{"formula": "CsKHfO3", "sg": "C2/c", "xc": "ML-r2SCAN", "spacing of the two lowest CBs [eV]": 1.20}
{"formula": "a-Zr0.89Ba0.11O0.945N0.63", "xc": "ML-r2SCAN with HSE06's shift", "remark": "a learned potential made the glass; this method failed a lab check", "real part of the refractive index at 633 nm": 2.455}